A fitted model's guesses for known or invented materials (not calculations):

When Ti on Al's site in Al2O3 (space group R-3c) is calculated with ML-r²SCAN (remark: further charges may be stable), the transition level above valence band (+1/0) is 4.3 eV.